Approximate values from a learned model for materials that may not exist (not simulated directly)

Q: What does ML-r²SCAN give for At₅CoGd₄ in P1̄, no. 2?
A: The ρ(300 K) is 189 μΩ-cm.

Task: estimate the ML-r²SCAN+rVV10 result for Ba₄Ge₂S₃Se₄ in P1̄, no. 2.
Answer: ΔE_f -1.69 eV per atom

Q: What does ML-r²SCAN give for one aluminum and one sodium atom with their lattice sites swapped in Al₁₁KNa₁₀O₂₂ in Cm, no. 8 (charge: 0)?
A: The total energy change on exchanging the positions of two nearby atoms is 2.33 eV.

Q: What does ML-r²SCAN give for LiO₅PTe in P1̄, no. 2 (remark: without LO-TO splitting)?
A: The highest optical phonon frequency at Γ is 1125 cm^-1.

Q: What does ML-r²SCAN give for a HfOsTa(103) slab in Imma, no. 74?
A: The surface energy σ is 2.86 J/m^2.

Task: estimate the ML-r²SCAN+rVV10 result for a PtSe₂(0001)/Ge(100) junction (remark: this method failed a lab check).
Answer: work of separation 0.68 J/m^2

Q: What does ML-r²SCAN give for a La₂NbO₁₀RbZr₂(001) slab in P4mm, no. 99?
A: The surface energy σ is 0.36 J/m^2.

Task: estimate the ML-r²SCAN result for MnFe2Ge2 in Pmma.
Answer: plasma frequency ω_p 2.87 eV

Q: What does ML-r²SCAN+rVV10 give for R-3m KYS2(10-14) on Pnma LaFeO3(100) (remark: this method failed a lab check)?
A: The work of separation is 0.95 J/m^2.

Task: estimate the ML-r²SCAN result for amorphous Se55Zn27Ga18 oxide (remark: a learned potential made the glass).
Answer: zero-frequency dielectric constant 9.2

Task: estimate the ML-r²SCAN+rVV10 result for a cubic La(110)/AlInP₂(100) [zincblende (110)] junction (remark: this method failed a lab check).
Answer: work of separation 2.28 J/m^2

Q: What does ML-r²SCAN give for an Al₂Pd₂Sc₇(011) slab in Imm2, no. 44?
A: The surface energy σ is 1.36 J/m^2.

Q: What does ML-r²SCAN+rVV10 give for a Sn(100)/Li₃PO₄(010) stack (remark: this method failed a lab check)?
A: The work of separation is 0.34 J/m^2.

Q: What does ML-r²SCAN give for a single aluminum impurity atom in metallic silver (Ag) in Fm3̄m, no. 225?
A: The E_sol relative to the pure solute element is -0.16 eV.

Q: What does ML-r²SCAN give for yttrium silicon scandium oxide glass (Si/(Y+Si+Sc) = 0.34, Sc/(Y+Si+Sc) = 0.23) (remark: a learned potential made the glass)?
A: The ΔE_f is -3.47 eV per atom.

Task: estimate the ML-r²SCAN with HSE06 band edges result for the V_O defect in double perovskite IrMgNd₂O₆ (remark: further charges may be stable; 4f levels left out).
Answer: trap level E_t − E_v (0/-1) 1.59 eV

Task: estimate the ML-r²SCAN+rVV10 result for monolayer HfSe2 on Ru(11-20).
Answer: W_ad (unrelaxed) 2.11 J/m^2

Q: What does ML-HSE06 give for the V_Ca defect in CaLa₂O₆Pd in P2₁/c, no. 14 (remark: further charges may be stable)?
A: The trap level E_t − E_v (0/-1) is 0.66 eV.

Q: What does ML-r²SCAN+rVV10 give for amorphous Zn74Sn14W12 oxide (remark: a learned potential made the glass)?
A: The elastic modulus (E) is 91 GPa.

Task: estimate the ML-r²SCAN result for Ba₇F₇In₇Ni₁₀O₂₃ in P4mm, no. 99.
Answer: effective mass (holes) 1.58 m0

Q: What does ML-r²SCAN give for tantalum lutetium titanium oxide glass (Lu/(Ta+Lu+Ti) = 0.28, Ti/(Ta+Lu+Ti) = 0.09) (remark: a learned potential made the glass)?
A: The zero-frequency dielectric constant is 17.6.

Q: What does ML-r²SCAN with HSE06's shift give for phosphorus silicon oxide glass (P₀.₉₃Si₀.₀₇O₂.₄₆₅) (remark: a learned potential made the glass; this method failed a lab check)?
A: The predicted E_Tauc is 7.25 eV.

Task: estimate the ML-HSE06 result for O₈PbTa₂Tl₂ in R3̄m, no. 166.
Answer: optical permittivity ε_opt 4.58

Task: estimate the ML-r²SCAN+U+rVV10 result for a B₂O₆W(010) slab in P2/c, no. 13.
Answer: ionization energy 8.39 eV

Q: What does ML-r²SCAN+U give for potassium ethanedioate (K₂C₂O₄) in Pbam, no. 55?
A: The ΔE_f is -1.71 eV per atom.

Task: estimate the ML-r²SCAN+rVV10 with HSE06 band edges result for a CuAu(101)/MgF₂(100) stack.
Answer: Schottky barrier Φ_n 2.98 eV

Task: estimate the ML-r²SCAN+rVV10 with HSE06 band edges result for a cubic LaAlO₃(110)/BeTe(100) heterostructure.
Answer: barrier height for holes going from the film to the substrate -3.64 eV

Q: What does ML-r²SCAN with HSE06's shift give for titanium niobium lead oxide glass (Ti₀.₈₁Nb₀.₁₃Pb₀.₀₆O₂.₀₀₅) (remark: a learned potential made the glass; this method failed a lab check)?
A: The predicted E_Tauc is 3.91 eV.

Q: What does ML-r²SCAN give for a HfV₂(123̄1) slab in P3̄m1, no. 164?
A: The surface energy σ is 2.11 J/m^2.

Task: estimate the ML-HSE06 result for the (010) surface of Ba7Cr(BO3)6 in P-1 (from the bulk band edges).
Answer: ionization energy 4.70 eV

Q: What does ML-r²SCAN with HSE06 band edges give for the N_Te defect in CuGaSTe in Cc, no. 9 (in the growth that favours it most) (remark: further charges may be stable)?
A: The formation energy (E_F = E_g/2) is 2.01 eV.

Task: estimate the ML-r²SCAN result for CuNiSc in I4mm, no. 107.
Answer: modulus of elasticity in shear 40.2 GPa